Surrogate-model predictions

| Formula | Symmetry | Case | Functional | Migration barrier [eV] |
|---|---|---|---|---|
| SiC | F-43m | diffusion of the Sn_Si-V_Si complex, 3C, net charge 0 | ML-predicted hybrid DFT (HSE06) | 5.48 |